Estimates for ideal, clean interfaces

According to estimated r2SCAN+rVV10, Be(0001) on HfSi(111) (FeB structure) (remark: this method has passed no lab check, and failed one on pairs that react) has a work of separation (WoS) of 2.72 J/m2.

At the estimated r2SCAN+rVV10 level, α-Ta(110) grown on orthorhombic calcium zirconate (100) (remark: this method failed a lab check: work of separation) shows a work of interfacial separation of 2.25 J/m2.

According to estimated r2SCAN+rVV10, Pm-3m YZn(100) on Ibam Ti6Ge5(010) has a work of interfacial separation of 2.78 J/m2.

According to estimated r2SCAN+rVV10, cubic YZn(100) grown on A15 trichromium silicide (100) has a work of interfacial separation of 3.43 J/m2.

According to estimated r2SCAN+rVV10, P63/mmc Hf(0001) on Immm V3B4(001) has a work of interfacial separation of 5.23 J/m2.

According to estimated r2SCAN+rVV10, tetragonal CoPt(101) grown on orthorhombic molybdenum trioxide (100) (remark: this method failed a lab check: work of separation) has a work of interfacial separation of 0.81 J/m2.

At the estimated r2SCAN+rVV10 level, oP10-CrB4(101) grown on cubic thorium mononitride (100) shows a work of interfacial separation of 2.45 J/m2.

At the estimated r2SCAN+rVV10 level, P63/mmc Cr2AlC(0001) on Fm-3m LaS(100) shows a work of interfacial separation of 2.14 J/m2.

At the estimated r2SCAN+rVV10 level, I4/mmm Ca4As2O(101) on Fm-3m PbS(100) shows a work of interfacial separation of 0.98 J/m2.

At the estimated r2SCAN+rVV10 level, Pm-3m LaMg(100) on Pnma IrGe(001) shows a work of interfacial separation of 3.14 J/m2.

At the estimated r2SCAN+rVV10 level, cubic Cu3Au(111) grown on fcc platinum(111) shows a work of interfacial separation of 3.51 J/m2.

At the estimated r2SCAN+rVV10 level, α-MoGe2(001) grown on fcc copper(100) shows a work of interfacial separation of 3 J/m2.

According to estimated r2SCAN+rVV10, Chevrel-phase Mo3Te4(01-12) grown on monoclinic Nb2Se3(10-1) has a work of interfacial separation of 0.46 J/m2.

At the estimated r2SCAN+rVV10 level, cubic actinium dihydride (111) grown on tetragonal barium molybdate (101) (remark: this method failed a lab check: work of separation) shows a work of interfacial separation of 0.72 J/m2.

At the estimated r2SCAN+rVV10 level, orthorhombic Zr3AlN(001) grown on hexagonal Ta2GaC(0001) shows a work of interfacial separation of 3.88 J/m2.

At the estimated r2SCAN+rVV10 level, Fm-3m ScB12(110) on Pm-3m HoMg(110) shows a work of interfacial separation of 3.9 J/m2.

At the estimated r2SCAN+rVV10 level, cubic tantalum nitride (100) grown on Ruddlesden-Popper Ba2ZrS4(001) (remark: this method failed a lab check: work of separation) shows a work of interfacial separation of 1.02 J/m2.

According to estimated r2SCAN+rVV10, Fm-3m Pt(111) on Pm-3m VIr3(100) has a work of interfacial separation of 5.73 J/m2.

According to estimated r2SCAN+rVV10, I41/amd Mg2NF(001) on Pbam PbZrO3(001) has a work of interfacial separation of 2.59 J/m2.

According to estimated r2SCAN+rVV10, tetragonal zirconium dihydride (112) grown on bcc niobium(100) has a work of interfacial separation of 3.42 J/m2.

According to estimated r2SCAN+rVV10, P63/mmc Pt2Si3(10-10) on I4/mmm TiAl3(001) has a work of interfacial separation of 3.06 J/m2.

At the estimated r2SCAN+rVV10 level, I-42d CdGeAs2(100) on F-43m ZnTe(110) shows a work of interfacial separation of 0.38 J/m2.

According to estimated r2SCAN+rVV10, trigonal tin diselenide (0001) grown on trigonal BaMg2P2(0001) has a work of interfacial separation of 0.5 J/m2.

According to estimated r2SCAN+rVV10, hexagonal manganese bismuth (10-10) grown on tetragonal BaHfN2(001) (remark: this method failed a lab check: work of separation) has a work of interfacial separation of 0.64 J/m2.